Estimates only: a machine-learned model predicted what each named method would give, and no value below is a calculation or measurement. Some random noise has been added.

For the energy of segregation (dopant at the optimal interface site minus dopant in the semiconductor) of an extra Pd atom between lattice sites in the interfacial region of NbSi2/SiGe(110) (remark: an idealized interface), estimated r2SCAN yields about -2.0 eV.
The table lists the estimated HSE06 sequential binding energy (energy with which the preformed neutral cluster holds one further neutral interstitial) for the defect in silicon made by adding an interstitial Pt atom to the dopant-decorated vacancy In4V as 1.3 eV.
Checked the estimated HSE06 neutral-pair binding energy (positive when the pair is more stable than its separate neutral parts) for a single Al interstitial immediately neighbouring Cr occupying one Ge site in Ge and got about 2.2 eV.
For the work of separation (relaxed, with the impurity staying on whichever surface gives the lower energy) of the TiAl(101)-on-TaN-ended Ta2N(11-21) (ε-Fe2N structure) interface carrying a sheet density of 1.3e15 Cl atoms per cm² (remark: not checked against measurements), estimated r2SCAN yields 1.00 J/m².
The estimated HSE06 result for the neutral-pair binding energy (positive when the pair is more stable than its separate neutral parts) of a single F atom replacing O and the Pt-on-Cu substitution side by side in Cu2O (Pn-3m) is 1.6 eV.
What does estimated HSE06 give for the complex binding energy (sum of the two neutral formation energies minus that of the neutral pair) of interstitial Na directly beside N on the O sublattice in MgO (Fm-3m)? about 4.9 eV.
For S substituting for Si directly beside Mn substituting for Si in Si, we find the estimated HSE06 neutral complex binding energy to be 2.24 eV.
[estimated HSE06] The defect-defect binding energy for a single Au atom replacing Al with interstitial Nb as its nearest neighbour in wurtzite AlN (remark: all defects neutral) is 6.8 eV.
The entry for substitutional P on the Ge site and Cr at a site normally held by Ge in adjacent positions in the SiGe, ordered as zinc blende (the real alloy is random) lattice records the estimated HSE06 complex binding energy (sum of the two neutral formation energies minus that of the neutral pair) as 1.2 eV.
With estimated r2SCAN, the minimum segregation energy (interface minus semiconductor interior, at the most favourable site) for the B_Si substitutional defect at the plane of contact between ZrW2 and Si(001) (remark: an idealized interface) is -0.64 eV.
With exchange and correlation described by estimated r2SCAN, the relaxed work of adhesion for rock salt-type VN(001) coated with Pt(111), with an amount of Zr equivalent to 0.86 ML at the boundary (remark: not checked against measurements) is 2.0 J/m².
Turning to an interface between NbGe2 and Si(001) containing an interstitial Zr atom (remark: an idealized interface), the estimated r2SCAN interfacial dopant segregation energy amounts to -2.2 eV.
